| formula | symmetry | method | (e31,f²/ε)_max [GPa] |
|---|---|---|---|
| terbium calcium oxyborate (Ca4TbO(BO3)3) | Cm | ML-r2SCAN | 6.28 |